Estimated by a model fitted to DFT

ThN(111)/IrGe₄(101̄1) junction / ML-r2SCAN+rVV10 / work of separation: 3.32 J/m²
ScPt₃(100)/CdTe(100) junction / ML-r2SCAN+rVV10 (remark: this method failed a lab check: work of separation) / work of separation: 1.99 J/m²
Pb(100)/Ag₂F(011̄1) junction / ML-r2SCAN+rVV10 / work of separation: 1.08 J/m²
ScAl₃(110)/CuInSe₂(110) junction / ML-r2SCAN+rVV10 (remark: this method failed a lab check: work of separation) / work of separation: 1.64 J/m²